Estimated by a model fitted to DFT

| Crystal | Theory | Remark | Work of separation [J/m²] |
|---|---|---|---|
| Fm-3m Au(110) on P21/m HfTe3(001) | surrogate r2SCAN+rVV10 | - | 1.32 |
| tetragonal Cu$_2$CdGeTe$_4$(001) grown on cubic CuI(110) | surrogate r2SCAN+rVV10 | - | 0.26 |
| hexagonal PdTe(0001) grown on cubic Rb$_2$SnCl$_6$(111) | surrogate r2SCAN+rVV10 | this method failed a lab check: work of separation | 0.2 |
| cubic CoSi$_2$(110) grown on cubic Rh$_2$P(111) | surrogate r2SCAN+rVV10 | - | 3.06 |
| hexagonal ZrB$_2$(0001) grown on tetragonal CuInSe$_2$(110) | surrogate r2SCAN+rVV10 | this method failed a lab check: work of separation | 2.71 |
| cubic PrMg$_2$(110) grown on orthorhombic ScGe(001) | surrogate r2SCAN+rVV10 | - | 1.95 |
| trigonal MgAl$_2$C$_2$(0001) grown on tetragonal YPO$_4$(100) | surrogate r2SCAN+rVV10 | - | 1.19 |
| hexagonal Dy(0001) grown on cubic TaIr$_3$(111) | surrogate r2SCAN+rVV10 | - | 4.25 |
| hexagonal Ti(0001) grown on hexagonal Pt$_2$B(0001) | surrogate r2SCAN+rVV10 | - | 5.87 |
| Li(110) on top of Y$_2$Si$_2$O$_7$(111) | surrogate r2SCAN+rVV10 | this method failed a lab check: a work of adhesion's change between two substrates | 1.28 |
| tetragonal NbGa$_3$(112) grown on cubic Li(100) | surrogate r2SCAN+rVV10 | - | 1.86 |
| I-42d CdGeAs2(110) on I-42d CuInSe2(110) | surrogate r2SCAN+rVV10 | - | 1.16 |
| cubic ZnGa$_2$O$_4$(111) grown on rhombohedral B$_6$P(01$\bar{1}$2) | surrogate r2SCAN+rVV10 | - | 3.14 |
| Pm-3m NdZn(100) on Pnma BaI2(100) | surrogate r2SCAN+rVV10 | this method failed a lab check: work of separation | 0.73 |
| orthorhombic IrGe(011) grown on orthorhombic Ag$_2$BaSnS$_4$(010) | surrogate r2SCAN+rVV10 | this method failed a lab check: work of separation | 0.86 |
| tetragonal HfSiS(001) grown on orthorhombic Ag$_2$BaSnS$_4$(001) | surrogate r2SCAN+rVV10 | this method failed a lab check: work of separation | 0.37 |